Surrogate-model predictions for materials that may not exist:

When YS/ZnO(0001) is calculated with ML-r²SCAN, the interface energy is -3.0 J/m².